# ML estimates (not first-principles results)

Calculations on a (001) slab of Ag2FeGeS4 (space group #121) (from the bulk band edges) with ML-r²SCAN yield an ionization energy of 4.82 eV.